Surrogate-model predictions

| Formula | Functional | Remark | Result |
|---|---|---|---|
| Pm-3m VRh3(100) on top of I41/amd ThCl4(001) | ML-predicted r2SCAN+rVV10 | this method failed a lab check: work of separation | work of separation (WoS) 1.24 J m⁻² |
| La(111) on TiAl-ended Ti3AlC(001) (antiperovskite structure) | ML-predicted r2SCAN+rVV10 | this method has passed no lab check, and failed one on pairs that react | interfacial cleavage energy 2.18 J m⁻² |
| Fm-3m Li3Sb(110) on top of Pm-3m Ca3PN(110) | ML-predicted r2SCAN+rVV10 | - | work of separation (WoS) 0.84 J m⁻² |
| I4/mcm Mo2B(101) on top of P-6m2 InSe(0001) | ML-predicted r2SCAN+rVV10 | this method failed a lab check: work of separation | work of separation (WoS) 1.59 J m⁻² |